BaBiFeTiO6 (R3) was studied in ML-r²SCAN+U, where its shear modulus μ equals 58 GPa.
Within ML-r²SCAN with HSE06 band edges, manganese at the iridium position (Mn<sub>Ir</sub>) in Hf<sub>2</sub>RhIrBi<sub>2</sub> (Pm, #6) (under the most favorable growth conditions for the defect) (remark: further charges may be stable) is found to have an E<sub>form</sub> (E<sub>F</sub> at midgap) of 0.77 eV.